Task: estimate the ML-DD-RSH-CAM result for O$_{\mathrm{i}}$ in C$_7$H$_6$N$_4$O$_4$ [P$\bar{1}$, no. 2] (remark: further charges may be stable).
Answer: transition level above valence band (+1/0) 1.31 eV

Q: What does ML-DFT-r2SCAN give for Sn$_3$Mg on an amorphous hafnium silicate substrate, with 4.5 interfacial O atoms per nm² (remark: a learned potential made the glass; this method failed a lab check)?
A: The effective work function is 4.43 eV.

Task: estimate the ML-r2SCAN and HSE06 result for KGeAlF$_6$ [Pnma, no. 62].
Answer: electronic permittivity 2.20

Task: estimate the ML-r2SCAN with HSE06 band edges result for P$_{\mathrm{Te}}$ in Sr$_{12}$InTe$_7$P$_7$ [Pc, no. 7] (at the defect's most favorable μ limit) (remark: further charges may be stable).
Answer: formation energy with Fermi level in mid gap 0.60 eV

Q: What does ML-r2SCAN+rVV10 give for the (011) surface of PtAu$_7$O$_{13}$ [Amm2, no. 38]?
A: The work function is 6.73 eV.

Task: estimate the ML-r2SCAN+rVV10 on a learned potential's paths result for S vacancy (V$_{\mathrm{S}}$) diffusion in BiYS$_3$ [P2/m, no. 10] (ion charge: -2, path: the easiest).
Answer: migration barrier 1.02 eV

Task: estimate the ML-DFT-r2SCAN result for the (101) surface of HfMoB [Pnma, no. 62].
Answer: work function 3.70 eV

Q: What does ML-r2SCAN+rVV10 give for a-Bi$_2$O$_3$-Al$_2$O$_3$-TiO$_2$ (31.9 mol% TiO$_2$ and 21 mol% Al$_2$O$_3$, balance Bi$_2$O$_3$) (remark: a learned potential made the glass)?
A: The density is 6.88 g/cm³.

Q: What does ML-HSE06 with spin–orbit coupling give for Al0.4375Ga0.5625As/GaAs on GaP(001) (remark: this method failed a lab check)?
A: The hole barrier from the first layer into the second is -0.26 eV.

Task: estimate the ML-GW (G0W0 from r2SCAN) result for Rb$_3$Sm(PO$_4$)$_2$ [P$\bar{3}$m1, no. 164] (remark: 4f levels left out).
Answer: predicted band gap 8.07 eV

Q: What does ML-r2SCAN+rVV10 give for a neutral Na vacancy in NaCaIn2Bi2Te4S4 [Imma] (Na-rich)?
A: The formation energy is 3.10 eV.

Task: estimate the ML-r2SCAN+rVV10 result for RaBi$_2$O$_4$ [R$\bar{3}$m, no. 166] (remark: without LO-TO splitting).
Answer: highest zone-center phonon frequency 664 cm-1

Q: What does ML-DFT-r2SCAN give for Mg$_3$Ga$_4$Ge$_2$ [P$\bar{6}$2m, no. 189]?
A: The formation energy is -0.06 eV/atom.

Q: What does ML-DFT-r2SCAN give for a-Si$_{0.74}$N$_{0.26}$ (2.564 g/cm3) (remark: a learned potential made the glass)?
A: The static dielectric constant is 15.3.

Task: estimate the ML-DD-RSH-CAM result for interstitial Cd in CdO [P63mc] (remark: further charges may be stable).
Answer: transition level above valence band (+1/0) 1.65 eV

Task: estimate the ML-DFT-r2SCAN result for AlZn3In3O9 [P63/mmc].
Answer: hole mass 3.5 m_e

Task: estimate the ML-r2SCAN+rVV10 with HSE06 band edges result for CuZn(110)/SrO-terminated strontium titanate (001).
Answer: electron barrier 1.07 eV

Task: estimate the ML-r2SCAN on a learned potential's paths result for O vacancy (V$_{\mathrm{O}}$) diffusion in CaScO(AsO$_4$) [C2/m, no. 12] (ion charge: -2, path: the easiest).
Answer: migration barrier 0.60 eV

Q: What does ML-DD-r2SCANH with spin-orbit coupling give for Rb5Ba4ZrGe2TeS12 [Cm]?
A: The predicted band gap is 2.13 eV.

Task: estimate the ML-HSEsol result for BeAs$_3$ [P4bm, no. 100].
Answer: predicted band gap 1.08 eV

Q: What does ML-r2SCAN+U give for In$_3$CrF$_6$ [Fm$\bar{3}$m, no. 225]?
A: The formation energy is -2.26 eV/atom.

Q: What does ML-DFT-r2SCAN give for the dilute limit of Rh doping in face-centered cubic Ag?
A: The heat of solution from its element is 0.75 eV.

Task: estimate the ML-DFT-r2SCAN result for SrIn$_2$WO$_7$ [C222$_1$, no. 20] (T/K = 300).
Answer: isotopically pure lattice thermal conductivity 2.36 W/(m K)

Q: What does ML-DFT-r2SCAN give for the dilute limit of Cu doping in face-centered cubic Rh?
A: The heat of solution from its element is 0.30 eV.

Q: What does ML-r2SCAN+rVV10, without spin-orbit coupling, over all directions give for SrSc2Se4 [Pnma]?
A: The mean electron effective mass is 0.65 m_e.

Task: estimate the ML-DFT-r2SCAN result for amorphous K35Si28Zr21Bi16 oxynitride with 73% N (remark: a learned potential made the glass).
Answer: static dielectric constant 14.8

Task: estimate the ML-r2SCAN+rVV10 result for the (001) surface of ZrVO4Cl [P4/n].
Answer: ionization energy 8.57 eV

Q: What does ML-DFT-r2SCAN give for PbMg2O4 [P21/c]?
A: The hole mass is 3.8 m_e.

Task: estimate the ML-r2SCAN+rVV10 result for two-layer MoO$_2$F$_2$ (remark: this method failed a lab check).
Answer: work of separation 0.297 J/m²

Task: estimate the ML model of the study of adsorption in HSE06+D4 (starting from r2SCAN's structures) result for the (102) surface of SmCdAsO [P4/nmm, no. 129].
Answer: adsorption energy of CO by HSE06+D4 -0.49 eV

Q: What does ML-DFT-r2SCAN give for the (110) surface of Ca$_5$Sn$_2$N$_6$ [C2/c, no. 15]?
A: The surface energy is 1.03 J/m2.

Q: What does ML-r2SCAN+rVV10 give for Y8SiBi3Te2Pt2 [Pm]?
A: The formation energy is -1.24 eV/atom.